Te-Sb-Ge-S-Si glass (32 at.% Sb, 16 at.% Ge, 8 at.% S and 6 at.% Si, balance Te) / ML-r2SCAN+D3 (remark: a learned potential made the glass) / ΔE$_{form}$ 0.0 eV atom⁻¹
I4/mmm TiAl3(112) on Cm AlGa3N4(010) [wurtzite (11-20)] / ML-r2SCAN+rVV10 (remark: this method failed a lab check) / work of separation per unit area 2.4 J m-2
YSc$_2$In$_3$Te$_6$ (C2/m) / ML-r2SCAN+rVV10 / ΔH$_f$ -1.0 eV atom⁻¹
SrAlTeON glass (23 at.% Sr, 17.7 at.% Al, 7.2 at.% Te, 28.1 at.% O and 23.9 at.% N) / ML-r2SCAN with HSE06's shift (remark: a learned potential made the glass; this method failed a lab check) / estimated Tauc-plot optical bandgap 3.1 eV
LaPt3Sb2 (C2/m) / ML-r²SCAN / plasma energy 2.7 eV
KVHSe$_2$O$_7$ (P2$_1$/c) / ML-r²SCAN (remark: without LO-TO splitting) / highest Γ-point phonon frequency 2609 cm-1
MgCoCuZn$_2$Sb$_3$ (P2$_1$/m) / ML-r2SCAN+rVV10 / ΔH$_f$ -0.1 eV atom⁻¹
LaY$_{0.25}$Sc$_{0.75}$O$_3$/Ba$_{0.5}$Pb$_{0.5}$Zr$_{0.5}$Sn$_{0.5}$O$_3$ heterojunction grown on PrScO$_3$(001) / an ML model of a dielectric-dependent hybrid+SOC (remark: this method failed a lab check) / CBM of Ba$_{0.5}$Pb$_{0.5}$Zr$_{0.5}$Sn$_{0.5}$O$_3$ relative to LaSc$_{0.75}$Y$_{0.25}$O$_3$ -1.8 eV
LaY$_2$Mg$_2$ (P$\bar{6}$2m), (0001) facet / ML-r²SCAN / work function φ 3.0 eV
In$_{0.6875}$Ga$_{0.3125}$P$_{0.9375}$Sb$_{0.0625}$/CdS heterojunction grown on CdS(001) / ML-HSE06+SOC (remark: this method failed a lab check) / VBM of In$_{0.6875}$Ga$_{0.3125}$P$_{0.9375}$Sb$_{0.0625}$ relative to CdS 1.1 eV
monolayer ZrS2 on NbSe2 / ML-r2SCAN+rVV10 with HSE06 band edges (remark: this method failed a lab check) / Schottky barrier to the conduction band 0.7 eV
CrTa$_2$S$_6$ (C2/m) / ML-r²SCAN / shear modulus 20 GPa
YSi$_{25}$Ta$_4$ (R$\bar{3}$m) / ML-r²SCAN / shear modulus 80 GPa
Ni(111) bonded to SrMoO$_3$(110) / ML-r2SCAN+rVV10 (remark: this method failed a lab check) / interface separation energy 2.1 J m-2
double perovskite Ba$_2$NiWO$_6$, neutral nickel-site vacancy, Ni-rich / ML-r2SCAN+U / E$_f$ 4.9 eV
BeGeN$_2$ (Pna2$_1$), nitrogen antisite on the germanium site / ML-HSE06 (remark: further charges may be stable) / charge-state transition level (0/-) referenced to the VBM 3.0 eV